We used a machine-learned model to estimate what the named method would give for every value below; these are not calculations or measurements. Some random noise has been added.

ML-r2SCAN predicts the segregation energy (dopant energy at the best interface site minus that inside the semiconductor) for an extra Nb atom between lattice sites at an interface site in the ScPt3 (relaxed from COD 1523300)/Si(001) stack (remark: an idealized interface) to be -2.2 eV.
For an overlayer of Cd(0001) on B-ended aluminium diboride-type NbB2(0001) with N at a coverage of 1 ML at the buried interface (remark: this method has passed no lab check, and failed one on pairs that react), the ML-r2SCAN+rVV10 relaxed work of separation (impurity left on the energetically preferred surface) is 1.04 J/m².
Using ML-r2SCAN+rVV10, we find that the work of separation for the AgMg(110)/LaScO3(100) (orthorhombic perovskite structure) interface after the addition of an amount of C equivalent to 0.33 ML (remark: this method failed a lab check: a work of adhesion's change between two substrates) is 1.21 J/m2.
In the case of the nearest-neighbour configuration of O substituting for Se and an interstitial Cu atom in ZnSe (F-43m) (remark: all defects neutral), the defect-pair binding energy from ML-HSE06 is 0.4 eV.
The ML-HSE06 result for the pairwise binding energy of the 1NN complex of one Zr atom in place of a host Sr atom with La occupying one Ti site in tetragonal SrTiO3 (remark: all defects neutral) is 3.8 eV.
